Estimates, from a fitted model

# ML-estimated dielectric constant ε_∞; ML-estimated formation enthalpy per atom [eV/atom]; ML-estimated volume per atom [Å³]
Sr₀.₈₅Ca₀.₁₅LaGaO₄ | 4.05, -3.1, 13.68
KNiBr3 | 3.36, -1.2, 27.5
K2Ta2Re3RuS11 | 8.7, -0.9, 22.3
LaTa₂MnAsO₆ | 6.6, -2.7, 13.83
NiNb2S4Se2 (C2/m) | 18.2, -0.9, 19.15
Ca₂FeNbS₆ | 8.2, -1.5, 20.8
SrDy₃Cl₁₁ | 3.37, -2.6, 25.6
TeSe₂O₉ | 3.26, -0.73, 14.63
KPb₃F₇ | 3.00, -2.4, 17.37
LiAl3P6O20 | 2.46, -2.8, 11.58
Ca₃BaNb₂O₉ | 4.09, -3.2, 14.10
Sc₄AlVS₁₀ | 7.5, -1.8, 19.73
Hf₀.₆Zr₀.₄N₁.₂ | 10.3, -1.9, 11.29
LiAlS₂ | 4.00, -1.5, 19.69
Dy₂Si₂Te₇ | 9.0, -0.80, 31.6
K₆Ce₀.₀₈Ho₃.₉₂O₉ | 3.16, -2.9, 17.39